Estimates from a network trained on simulations for possibly hypothetical materials (not first-principles results):

Calculations on a substitutional Li impurity at the Zn site (LiZn) in SnZn2Se4 [I-4] with ML-DD-RSH-CAM (remark: further charges may be stable) yield a transition level above valence band (0/-1) of 0.20 eV.